Estimates, from a fitted model

# ML-estimated Debye temperature Θ_D [K]; ML-estimated thermal expansion coefficient α [ppm/K]; ML-estimated elastic modulus [GPa]
Sn4W3, 290 9.5 182
orthorhombic CeTePt (space group Pnma, orthorhombic), 200 14.2 91
Ba2NbVS6, 270 17.1 70
Ta3SiAs2P3, 410 7.8 236
ErCrH4Sn6ClO6, 240 15.4 54
Ca2Co3Si5, 490 12.0 180
Li3Sb0.9Nb0.1B0.059O4.089, 560 19.5 139
Hg2Os2S7, 190 12.1 60
Nd9Ti7O27, 480 10.3 219
AlHg2, 120 28.0 34.8
Sb11Rh2, 220 12.6 86
Ba3Li3Ni6AsP6, 330 14.2 104
MgGe4B2 (space group Cmcm), 400 10.8 136
Ge4Ir, 320 12.2 162
Zr2Ni0.79Fe0.21, 220 12.4 72
Cr2AgSe4, 180 8.9 44.3
ZnNi3As, 300 13.6 150
DyMoGe3, 300 11.1 173
Sr3YRhO6, 430 11.4 165
P5Ca7Y11, 270 12.8 62
NiMgBi, 260 16.1 94
Ni3Ru, 450 10.3 252
FGaO4Sm2, 400 9.4 156
Hf2ZrMn2Os2, 290 7.7 211